Estimated by a model fitted to DFT

Q: What does estimated r2SCAN+rVV10 give for the interface between In(101) and MoO2(−101) (remark: this method has passed no lab check, and failed one on pairs that react)?
A: The work of separation is 0.75 J/m².

Q: What does estimated r2SCAN+rVV10 give for ZnF2(100) on a Sr2Ta2O7(010) substrate?
A: The work of separation is 0.64 J/m².

Task: estimate the estimated r2SCAN+rVV10 result for SrMg(110) on a CaZrO3(010) substrate (remark: this method failed a lab check: work of separation).
Answer: work of separation 0.98 J/m²

Task: estimate the estimated r2SCAN+rVV10 result for BaNb4O6(100) on a LaCuOSe(100) substrate (remark: this method failed a lab check: work of separation).
Answer: work of separation 1.73 J/m²

Q: What does estimated r2SCAN+rVV10 give for CsBr(110) on a GdAlO3(001) substrate?
A: The work of separation is 0.44 J/m².

Task: estimate the estimated r2SCAN+rVV10 result for LuNiSb(110) on a LaP(100) substrate.
Answer: work of separation 1.32 J/m²

Task: estimate the estimated r2SCAN+rVV10 result for PtTe(0001) on an YOF(0001) substrate (remark: this method failed a lab check: work of separation).
Answer: work of separation 0.37 J/m²

Task: estimate the estimated r2SCAN+rVV10 result for Co2MnGe(110) on a Cu2GeSe3(010) substrate (remark: this method failed a lab check: work of separation).
Answer: work of separation 2.03 J/m²

Q: What does estimated r2SCAN+rVV10 give for ScRh3(111) on a B6O(0001) substrate (remark: this method failed a lab check: work of separation)?
A: The work of separation is 4.53 J/m².

Task: estimate the estimated r2SCAN+rVV10 result for Fe(100) on a Si(111) substrate (remark: this method failed a lab check: work of separation).
Answer: work of separation 4.1 J/m²

Task: estimate the estimated r2SCAN+rVV10 result for HoRh(100) on a rhombohedral Al2O3(0001) substrate (remark: this method failed a lab check: work of separation).
Answer: work of separation 2.35 J/m²

Q: What does estimated r2SCAN+rVV10 give for ThRh3(110) on a NbPd3(001) substrate?
A: The work of separation is 5.02 J/m².